Neural-network predictions for known or invented materials (not calculations).

ML-DFT (r2SCAN) run on Y5NbRu6 (Immm), neutral Nb vacancy, Nb-rich finished: E_form = 3.80 eV
ML-DFT (r2SCAN) run on amorphous Ca56La26Zr18 (remark: a learned potential made the glass) finished: per-atom formation energy = 0.16 eV/atom
ML-DFT (r2SCAN) run on melilite-type Ba2Ge2O7Zn (remark: without LO-TO splitting) finished: maximum zone-center phonon frequency (no LO-TO splitting) = 822 cm-1
an ML model of a dielectric-dependent hybrid + spin-orbit coupling run on KTa0.75Nb0.25O3/PbSnO3 on KTa0.75Nb0.25O3(001) (remark: this method failed a lab check) finished: ΔEv (KTa0.75Nb0.25O3 relative to PbSnO3) = -0.55 eV
ML-DFT (r2SCAN) run on CuPt2Rh (R-3m) finished: plasma frequency ωp = 6.95 eV
ML-r²SCAN+rVV10 run on AuNiTe3Zr (P2_1) finished: bulk modulus = 43.8 GPa
ML-DFT (r2SCAN) run on AlNi15Ta9Zn8 (Cm) finished: estimated band-gap energy = 0.00 eV
ML-r²SCAN+rVV10 run on C14H6CuN7 (C222_1), (110) face finished: IP = 5.78 eV
ML-r²SCAN+rVV10 run on Cmcm CaSO4 (010)/P2_1/m TiS3 (001) interface (remark: this method failed a lab check) finished: separation work = 0.28 J m-2
ML-DFT (r2SCAN) run on Ba2RhSb7 (P4mm), (110) face finished: surface energy per unit area = 0.43 J m-2
ML-r²SCAN with HSE06's shift run on amorphous Si36Sb9Bi55 (remark: a learned potential made the glass; this method failed a lab check) finished: estimated optical band gap (Tauc) = 0.63 eV
ML-DFT (r2SCAN) run on As2Se7Sr10 (Pnnm) finished: electron band mass = 0.39 mₑ
ML-DFT (r2SCAN) run on RbNa7Dy2Be2O9 (Pmn21) finished: optical permittivity ε_opt = 2.90
ML-DFT (r2SCAN) run on O impurity in Ag at T = 550 K finished: grain boundary segregation free energy = -0.37 eV
ML-DFT (r2SCAN) run on amorphous As39Al22Sc20Mg19 oxynitride with 33% N (remark: a learned potential made the glass) finished: ΔE_form = -2.14 eV/atom
ML-DFT (r2SCAN) run on Ga2GeLa2 (Cmcm), (130) face finished: workfunction = 3.42 eV